These calculated values have been blurred a little, so none is exact

According to approximate HSE06, the 1NN complex of Fe on the Ga sublattice with a single B atom replacing Ga in wurtzite GaN (space group P63mc) has a binding energy, neutral complex from neutral partners of -0.12 eV.